Machine-learning estimates for possibly hypothetical materials (not first-principles results).

formula, space group, theory, ΔHf [eV atom⁻¹]
K2ZrAlIn4, Cc, ML-r2SCAN, -0.2
Ra3BiSnO4, P4mm, ML-r2SCAN, -2.1
Hg5TeSe4, I-4m2, ML-r2SCAN, -0.3
TiPdGe, P6_3/mmc, ML-r2SCAN+rVV10, -0.6